ML-r2SCAN meta-GGA predicts that La4CuN2 (Cmcm) has a ΔEf of -0.9 eV/atom.

ML-DFT (PBEsol) gives V5NbC5 (C2/m) a predicted E_gap of 0.0 eV.

ML-r2SCAN meta-GGA predicts that NiGa7Si8O28 (P1) has a G-modulus of 69 GPa.

ML-r²SCAN+rVV10 predicts that MgGa2TeSO2 (P-1) has a hole effective mass of 0.7 m0.

ML-r²SCAN+rVV10 gives GePd2 (Cmcm) a compression modulus of 168 GPa.

ML-r²SCAN+rVV10 predicts that the Sc(0001)/ZrO2(101) (tetragonal zirconia type) interface (remark: this method failed a lab check) has a work of separation of 2.5 J m⁻².

ML-r²SCAN+rVV10 with HSE06 band edges gives NbSe2(0001) (P63/mmc) on top of ZnS(100) (F-43m) (remark: this method failed a lab check) a barrier height ΦBn of 2.9 eV.

ML-r²SCAN with HSE06's shift gives amorphous B/Ge-doped Ga2O3 (15 cation % B and 8 cation % Ge) (remark: a learned potential made the glass; this method failed a lab check) a predicted Tauc gap of 3.7 eV.

ML-r²SCAN+rVV10 predicts that Sr4Ca4O7 (Cmme) has a G-modulus of 56 GPa.

ML-HSE06 hybrid DFT predicts that RuSi2O6 (C2/c) has an ε(0) of 7.

ML-r²SCAN+rVV10 predicts that a-Al24.8Si17.2O30.7N27.3 (remark: a learned potential made the glass) has a density ρ of 3.0 g/cm^3.

ML-DFT (PBEsol) predicts that Mo10Zr6C15 (Im-3m) has a predicted E_gap of 0.0 eV.

ML-r²SCAN+U and HSE06 gives Ba3CaPtO6 (R-3c) an ε(0) of 13.

ML-r2SCAN meta-GGA gives Ca2SnO4 (I4/mmm) a compression modulus of 137 GPa.

ML-r2SCAN meta-GGA gives the neutral iron vacancy in Fe2PtSe9 (P21) (Fe-rich limit) an E_form of 1.4 eV.

ML-r²SCAN+rVV10 gives BaGeSi3O9 (P-6c2) a compression modulus of 135 GPa.